Estimates, from a fitted model

Each compound, then its ML-estimated volume per atom V₀ [Å³]
Ba2Fe6O10.5S0.5: 13.4
SrGa2P4C6O14: 16.1
Ni2BiS2: 17.5
NaBCu2H2P2O10: 10.2
Eu2BiTaS6: 24
Nb2Cd2S7: 22
LiSrCO3F (space group #187): 13.3
Yb3Sb5S12: 24